Estimates, from a fitted model

For each compound: ML-estimated highest zone-centre phonon frequency [cm⁻¹]; ML-estimated mean atomic volume [Å³/atom]
AgTi2(VS4)3: 439 18.6
cesium hexafluoroosmate(IV) (Cs₂OsF₆): 615 19.0
Fe₀.₆Co₀.₄CO₃ (R-3c): 1446 9.8
Nb3SCl7: 482 22
TiNiH₂O₄ (R-3): 2221 8.8
In₃PbCl₁₃: 330 29
SmYbS₃: 315 22
KBaF₃: 303 20